# A fitted model's guesses (not first-principles results)

Within an ML model of the study of adsorption in HSE06+D4 (starting from r²SCAN's structures), a (01$\bar{1}$2)-oriented ordered Ti$_{5}$Si$_{0.75}$Ge$_{0.25}$ surface (R$\bar{3}$m) is found to have an O adsorption energy (HSE06+D4) of -3.7 eV.
Cs$_{2}$Sr$_{2}$O$_{3}$ (I2$_{1}$3) was studied in ML-r2SCAN, where its m$_{e}$* equals 0.4 m0.
Within ML-r²SCAN+rVV10 with HSE06 band edges, a Li atom occupying a Zn lattice site ($\mathrm{Li_{Zn}}$) in ordered Cd$_{0.8}$Zn$_{0.2}$Te (R3m) (remark: further charges may be stable) is found to have a transition level ε(0/−) measured from the VBM of 0.1 eV.
Within ML-r²SCAN+rVV10, Zr$_{6}$CuCl$_{11}$ (C2/m) is found to have a m$_{h}$* of 2.5 m0.
Within ML-HSE06 + SOC, AlAs0.6875Sb0.3125/Al0.25Ga0.75As0.75Sb0.25 on GaAs(001) (remark: this method failed a lab check) is found to have a conduction band offset ΔE$_{c}$ (positive if lower in AlAs$_{0.6875}$Sb$_{0.3125}$) of 0.2 eV.
Within ML-r²SCAN+rVV10, a-Te$_{0.97}$Hf$_{0.03}$O$_{0.938}$N$_{0.708}$ (remark: a learned potential made the glass) is found to have a density of 5.3 g/cc.
Within ML-DD-RSH-CAM with spin-orbit coupling, Ba$_{8}$Pt$_{8}$MoTe$_{7}$O$_{48}$ (P312) is found to have an estimated band gap of 4.8 eV.
Within ML-r²SCAN+rVV10, the Ga_As + As_Ga antisite pair in gallium arsenide (F$\bar{4}$3m) (charge: 0) is found to have a swap energy ΔE$_{swap}$ for two nearby atoms of 2.2 eV.
Within ML-r²SCAN+rVV10, ScSbS$_{3}$ (R$\bar{3}$m) is found to have a bulk modulus of 38 GPa.
LiGa$_{5}$S$_{8}$ (Ibam) was studied in ML-r2SCAN, where its m$_{h}$* equals 1.4 m0.
Within ML-r2SCAN, Li10Nd3Ni2N10 (P31m) is found to have a bulk modulus of 97 GPa.
a (310)-oriented Ca$_{4}$GeCo surface (P4/mcc) was studied in ML-r2SCAN, where its WF equals 2.7 eV.
amorphous Fe80Zr20 was studied in ML-r2SCAN (remark: a learned potential made the glass), where its density equals 7.5 g/cc.
BaCdPF (P4/nmm) (temperature: 300) was studied in ML-r2SCAN, where its mean κ$_{lat}$ at room temperature with no phonon–isotope scattering (r2SCAN phonon BTE) equals 4 W m⁻¹ K⁻¹.
silver perrhenate (P$\bar{1}$) (300 K) was studied in ML-r²SCAN+U, where its lattice contribution to thermal conductivity in the isotopically pure limit equals 0.7 W m⁻¹ K⁻¹.
Within ML-r²SCAN with HSE06 band edges, La on Na's site in Na3AgO2 (Ibam) (remark: further charges may be stable) is found to have a transition level ε(+/0) measured from the VBM of 2.0 eV.
a-SiO$_{2}$/a-HfO$_{2}$ (oxide layer: 50% Ge + 50% V, 3.6×10¹⁴ cations/cm²) was studied in ML-r2SCAN (remark: a learned potential made the glass; this method failed a lab check; the HfO2 is largely crystalline), where its threshold-voltage change (ΔV$_{TH}$) equals -0.18 V.
O migration by the vacancy mechanism in Cs2UO4 (I4/mmm) (charge: -2, path: the easiest) was studied in ML-HSE06 on a learned potential's paths, where its E$_{m}$ equals 0.7 eV.
the orthorhombic potassium triselenide (110)/ilmenite-type calcium stannate (0001) heterojunction was studied in ML-r²SCAN+rVV10 with HSE06 band edges, where its valence band offset ΔE$_{v}$ (positive if lower in CaSnO$_{3}$) equals 1.6 eV.
Within ML-r²SCAN+rVV10, a two-layer Cd$_{2}$CuO$_{2}$I$_{2}$ slab (remark: this method failed a lab check) is found to have an energy per unit area required to separate the layers of 0.26 J m-2.
Within ML-r2SCAN, a neutral vacant Cs site ($\mathrm{Va_{Cs}}$) in ordered K$_{0.5}$Cs$_{1.5}$Se (C2/m) (Cs-rich limit) is found to have an E$_{form}$ of 2.8 eV.
Within ML-r2SCAN, Y$_{3}$Ge$_{5}$ deposited on CdZnTe$_{2}$(001) is found to have an interfacial energy of -0.2 J m-2.
Within ML-HSE06, SrRhAsO$_{6}$ (I4) is found to have an estimated band gap of 1.7 eV.
The (01-18) surface of BeSiO3 (R-3c) was studied in ML-r2SCAN, where its E$_{vac}$ − E$_{VBM}$ equals 7.5 eV.
Within ML-r²SCAN+U, the (201) surface of Cu3O4 (Cmmm) is found to have a surface energy of 0.7 J m-2.
Within ML-r2SCAN, amorphous SiO2/HfO2 with an oxide layer of 75% Be and 25% Sm (remark: a learned potential made the glass; this method failed a lab check; the HfO2 is largely crystalline) is found to have a threshold-voltage change (ΔV$_{TH}$) of -0.11 V.
A N atom occupying a Te lattice site ($\mathrm{N_{Te}}$) in Ag$_{2}$SnTe$_{2}$Se (Cmc2$_{1}$) (under the most favorable growth conditions for the defect) was studied in ML-r²SCAN+rVV10 with HSE06 band edges (remark: further charges may be stable), where its formation energy ΔE$_{f}$ with the Fermi level at the center of the bandgap equals 3.6 eV.
amorphous 81.3SnO$_{2}$–9.9In$_{2}$O$_{3}$–8.8MgO (mol%) was studied in ML-r²SCAN+rVV10 (remark: a learned potential made the glass), where its ΔE$_{form}$ equals -1.8 eV/atom.
Within ML-r²SCAN+rVV10, amorphous Si37P13Se50 (remark: a learned potential made the glass) is found to have a density of 3.2 g/cc.
AlIn13GaBi10 (C2/m) was studied in ML-r²SCAN+rVV10, where its bulk modulus equals 40 GPa.
Within ML-PBEsol+U, CaTi$_{2}$MoSe$_{4}$O$_{3}$ (P3m1) is found to have a clamped-ion dielectric permittivity ε(∞) of 12.
Within ML-r2SCAN, La8TmRh2 (C2/m) (remark: 4f levels left out) is found to have an estimated band gap of 0.0 eV.